Machine-learning estimates, not calculations

{"compound": "NbSe₃ (001) deposited on LiOH (001)", "method": "ML-estimated r2SCAN+rVV10", "remark": "this method failed a lab check: work of separation", "work of interfacial separation [J m-2]": 0.23}
{"compound": "IrGe (001) deposited on MgS (100)", "method": "ML-estimated r2SCAN+rVV10", "remark": "this method failed a lab check: work of separation", "work of interfacial separation [J m-2]": 0.72}